ML-r2SCAN gives Y₅Al₄Zn₃Au₈ in P2/c a formation energy per atom of -0.75 eV per atom. ML-r²SCAN+rVV10 predicts that cubic ScSb(100) on orthorhombic Rb₂PtS₂(001), fit 3 (remark: this method failed a lab check) has an interface separation energy of 0.34 J/m². ML-r²SCAN+rVV10 gives C22H16CdN14S2 in P-1 a formation energy per atom of 0.08 eV per atom. ML-HSE06 gives Zn₂Si₃As₂Te in P-4m2 an estimated band gap of 0.88 eV. ML-r²SCAN+rVV10 gives Dy2RuO7 in Cmcm a formation energy per atom of -2.25 eV per atom. ML-r2SCAN predicts that ZrPdAu₄ in C2/m has a formation energy per atom of -0.44 eV per atom. ML-HSE06 predicts that NiMnTaO₆ in P4₂nm has an estimated band gap of 1.42 eV. ML-r²SCAN with HSE06 band edges predicts that an YNi/AlGaSb₂(001) Schottky junction (remark: this method failed a lab check) has an n-type Schottky barrier height of 0.20 eV. ML-r2SCAN predicts that VIn₄Rh₃ in P6₃mc has a bulk modulus B0 of 127 GPa. ML-r²SCAN+rVV10 predicts that the (101) surface of BaSb2O6 in Pmm2 has a surface energy σ of 1.20 J/m². ML-r2SCAN gives GdRhO₃ in P6₃cm (T/K = 300) an isotopically pure lattice thermal conductivity of 18.6 W/(m K). ML-r²SCAN+rVV10 gives CuSn₃WO₆ in Cmcm a plasma frequency ωp of 2.60 eV. ML-r2SCAN gives CsNdO2 in P63/mmc an electronic part of the relative permittivity (εel) of 3.94. an ML model of a dielectric-dependent hybrid+SOC predicts that K0.5Na0.5Ta0.5Nb0.5O3/KNbO3 on NdScO3(001) (remark: this method failed a lab check) has a conduction band offset of KNbO₃ with respect to K₀.₅Na₀.₅Ta₀.₅Nb₀.₅O₃ of -0.39 eV. ML-HSE06 on a learned potential's paths gives V_{O} migration in magnesium oxide in Fm-3m (ion charge: -2, path: the easiest) a migration energy of 2.32 eV. ML-r²SCAN+rVV10 gives Li2ZnGeTe4 in I-42m a bulk modulus B0 of 32.4 GPa. ML-r²SCAN+rVV10 with HSE06 band edges gives the cubic GaN(100)/palmierite-type Ba₃P₂O₈(01-15) heterojunction a valence band offset of GaN with respect to Ba₃P₂O₈ of 2.08 eV. ML-PBEsol+SOC predicts that Y₄Hf₂NbAs₆N₂ in Immm has a bulk resistivity at room temperature of 64 μΩ-cm. an ML model of a dielectric-dependent hybrid+SOC gives β-Ga2O3/β-Al1.5In0.5O3 on β-Al0.75Ga1.25O3(010) (remark: this method failed a lab check) a valence band offset of β-Ga₂O₃ with respect to β-Al₁.₅In₀.₅O₃ of 0.21 eV. ML-HSE06 predicts that antimony pentaselenide in Fdd2 has an electronic part of the relative permittivity (εel) of 7.14. ML-r2SCAN gives the Sc₂Ir₃Al(01-12) surface in R-3m a surface energy σ of 2.02 J/m². ML-r2SCAN predicts that AuScPbS₃ in Cmcm has a mh of 0.53 m0. ML-r2SCAN gives the Tl impurity in Cu at T = 750 K a ΔG_seg (bulk → GB) of -0.73 eV. ML-r²SCAN+rVV10 gives Pt(001) on top of rock salt-structured NbN(001) (remark: this method failed a lab check) a work of interfacial separation per unit area of 3.46 J/m². ML-HSE06+SOC gives the junction between In₀.₃₇₅Al₀.₄₃₇₅Ga₀.₁₈₇₅As and In₀.₁₈₇₅Ga₀.₈₁₂₅As₀.₂₅P₀.₇₅, strained to InP (001) (remark: this method failed a lab check) a valence band offset of In₀.₃₇₅Al₀.₄₃₇₅Ga₀.₁₈₇₅As with respect to In₀.₁₈₇₅Ga₀.₈₁₂₅As₀.₂₅P₀.₇₅ of -0.16 eV. ML-r2SCAN predicts that cesium diuranate in C2/m (T/K = 300) has an isotopically pure lattice thermal conductivity of 1.47 W/(m K). ML-DD-RSH-CAM predicts that O vacancy in Ni2Al4Ge5O18 in Cccm (remark: further charges may be stable) has a charge-state transition level (0/-) referenced to the VBM of 6.80 eV. ML-r2SCAN predicts that Ni and Os on each other's sites in Eu2Ni3OsGe4 in Cm (charge: 0) has a close anti-site pair energy of 0.00 eV. ML-r²SCAN+rVV10 gives two-layer NbTe₂I₂ (remark: this method failed a lab check) a separation work of 0.238 J/m². ML-r2SCAN predicts that MoNi14Zn in P4/mmm has a formation energy per atom of 0.00 eV per atom. ML-r²SCAN+rVV10 with HSE06 band edges predicts that a Hg vacancy in As₂HgSiS₃Se in Cm (remark: further charges may be stable) has a charge-state transition level (0/-) referenced to the VBM of 0.39 eV. ML-r²SCAN+rVV10 predicts that the IrO₂(110)–MoTe₂ monolayer interface has an unrelaxed W_sep of 0.55 J/m².